formula  method  shortest nearest-neighbor distance across the interface [Å]
cubic TmAu (110) on tetragonal CuInTe2 (110)  ML-r2SCAN+rVV10  2.67
cubic V (110) on orthorhombic AlInN2 (110) [wurtzite (10-10)]  ML-r2SCAN+rVV10  1.92
cubic KF (100) on orthorhombic CrB4 (100), lattice match 4  ML-r2SCAN+rVV10  1.84
Pm-3m ThTe(110) on P4/mmm CoPt(100), fit 3  ML-r2SCAN+rVV10  2.71
Pnma NiSi(001) on P-3m1 HfS2(0001)  ML-r2SCAN+rVV10  2.24
I4/mmm NbPd3(001) on Fm-3m MnSe(100)  ML-r2SCAN+rVV10  2.61
cubic CuS2 (100) on cubic GaP (110)  ML-r2SCAN+rVV10  2.24
cubic Nb (110) on orthorhombic Sc2S3 (111)  ML-r2SCAN+rVV10  2.48
cubic ScF3 (110) on tetragonal CuInS2 (110), lattice match 2  ML-r2SCAN+rVV10  2.18
R-3m CaCN2(11-20) on P-6m2 WC(10-10)  ML-r2SCAN+rVV10  1.60
tetragonal Mo5Si3 (100) on cubic Cu3VSe4 (100)  ML-r2SCAN+rVV10  2.36
rhombohedral MoS2 (0001) on tetragonal Ba2ZnN2 (001)  ML-r2SCAN+rVV10  3.31
P213 CoSi(110) on P-3m1 MgI2(0001)  ML-r2SCAN+rVV10  3.47
tetragonal Rb2HgO2 (001) on cubic HoTl (100)  ML-r2SCAN+rVV10  2.18
tetragonal WO3 (001) on cubic AlP (110)  ML-r2SCAN+rVV10  1.74
monoclinic NbAs2 (10-1) on tetragonal GeO2 (100), lattice match 3  ML-r2SCAN+rVV10  2.08